Surrogate-model predictions

According to ML-predicted r2SCAN+rVV10, Ru₇B₃(0001) on a Tc(0001) substrate has a work of separation of 5.43 J/m².
According to ML-predicted r2SCAN+rVV10, Al(111) on an IrGe(001) substrate has a work of separation of 2.66 J/m².
At the ML-predicted r2SCAN+rVV10 level, Hf(10-11) on an InAs(100) substrate (remark: this method failed a lab check: work of separation) shows a work of separation of 2.67 J/m².
According to ML-predicted r2SCAN+rVV10, SrGa₂Te₄(010) on a Sr₂PdO₃(001) substrate has a work of separation of 0.55 J/m².
According to ML-predicted r2SCAN+rVV10, PdCoO₂(01-12) on a Ga₂Te₅(121) substrate (remark: this method failed a lab check: work of separation) has a work of separation of 0.94 J/m².
At the ML-predicted r2SCAN+rVV10 level, Rh(001) in contact with MoB₂(01−12) (rhombohedral MoB₂ structure) (remark: this method has passed no lab check, and failed one on pairs that react) shows a work of separation of 4.84 J/m².
According to ML-predicted r2SCAN+rVV10, Fm-3m Ni(110) on C2/c Cu6Sn5(100) has a work of separation of 3.34 J/m².
According to ML-predicted r2SCAN+rVV10, TiN(001) in contact with Co-ended CoSi(111) (FeSi structure) (remark: this method has passed no lab check, and failed one on pairs that react) has a work of separation of 1.91 J/m².
According to ML-predicted r2SCAN+rVV10, Ni(001) in contact with Cu₂O(111) (cuprite structure) (remark: this method failed a lab check: a work of adhesion's change between two substrates) has a work of separation of 2.59 J/m².
At the ML-predicted r2SCAN+rVV10 level, Pnma ZrPtGe(001) on Fm-3m Co2MnGa(110) shows a work of separation of 3.52 J/m².
According to ML-predicted r2SCAN+rVV10, Ca(111) in contact with ZnWO₄(010) (wolframite structure) (remark: this method failed a lab check: a work of adhesion's change between two substrates) has a work of separation of 1.88 J/m².
At the ML-predicted r2SCAN+rVV10 level, F-43m LiZnN(100) on I222 Ag2BaSnS4(001) shows a work of separation of 1.02 J/m².
At the ML-predicted r2SCAN+rVV10 level, CoAl(110) on NbN(110) (rock salt structure) (remark: this method has passed no lab check, and failed one on pairs that react) shows a work of separation of 3.35 J/m².
According to ML-predicted r2SCAN+rVV10, SrF₂(111) on a monoclinic Ga₂O₃(100) substrate has a work of separation of 0.53 J/m².
According to ML-predicted r2SCAN+rVV10, CoGa(110) on a Nb₃Au(100) substrate has a work of separation of 3.59 J/m².
According to ML-predicted r2SCAN+rVV10, KDyS₂(10-14) on a LaAsTe(001) substrate has a work of separation of 0.76 J/m².